Approximate values: calculated results with some random noise added.

[approximate DFT (r2SCAN)] The activation energy of diffusion for diffusion of the Zn(Cu)-V(Cu) complex in copper is 1.85 eV.
Within the approximate DFT (r2SCAN) approximation, the activation energy of diffusion for diffusion of the Mg(W)-V(W) complex in wolfram takes the value about 5.48 eV.
Method: approximate DFT (r2SCAN); property: activation energy of diffusion; structure: diffusion of the Re(W)-V(W) complex in wolfram (remark: The final single points moved r2SCAN's barrier by +0.27 eV, so it depends on the k-points, or on which electronic state a run finds); value: 5.49 eV.
Modelling Re migration by the vacancy mechanism in Ti (P63/mmc, hcp, on Ti's site, paired with a vacancy of Ti) with approximate DFT (r2SCAN), one finds that the activation energy of diffusion is 2.86 eV.
Note that the approximate DFT (r2SCAN) activation energy of diffusion for diffusion of the Ag(Au)-V(Au) complex in gold is 1.1 eV.
For a system consisting of diffusion of the In(Pt)-V(Pt) complex in platinum, the approximate DFT (r2SCAN) activation energy of diffusion is about 1.64 eV.
Method: approximate DFT (r2SCAN); property: activation energy of diffusion; structure: Sn migration by the vacancy mechanism in Ag (Fm-3m, fcc, on Ag's site, paired with a vacancy of Ag); value: 1.3 eV.
Question: For diffusion of the Al(Ru)-V(Ru) complex in elemental ruthenium, what is the activation energy of diffusion in approximate DFT (r2SCAN)? Answer: about 4.99 eV.
Approximate DFT (r2SCAN) predicts the activation energy of diffusion for diffusion of the Co(Ag)-V(Ag) complex in metallic silver to be 1.3 eV.
For the activation energy of diffusion of diffusion of the Al(Pt)-V(Pt) complex in platinum, approximate DFT (r2SCAN) yields 1.77 eV.
[approximate DFT (r2SCAN)] The activation energy of diffusion for diffusion of the W(Al)-V(Al) complex in aluminium is 3.8 eV.
Property: activation energy of diffusion; system: diffusion of the In(W)-V(W) complex in wolfram; approximate DFT (r2SCAN) value: 5.29 eV.
What does approximate DFT (r2SCAN) give for the activation energy of diffusion of Sn migration by the vacancy mechanism in Ag (Fm-3m, fcc, on Ag's site, paired with a vacancy of Ag)? about 2.1 eV.
Density functional theory with approximate DFT (r2SCAN) puts the activation energy of diffusion for diffusion of the Pd(Ni)-V(Ni) complex in nickel at about 2.64 eV.
For the activation energy of diffusion for diffusion of the Zn(Ru)-V(Ru) complex in elemental ruthenium, the approximate DFT (r2SCAN) value is 5.10 eV.
